# Neural-network predictions

At the ML-r²SCAN level, SrNiAs (space group P6₃/mmc, hexagonal) shows a reflectance (450 nm) of 36 %.
According to ML-r2SCAN+U+rVV10, CaOsBr₆ (space group C2/c, monoclinic) has a formation energy with spin-orbit coupling of -1.0 eV/atom.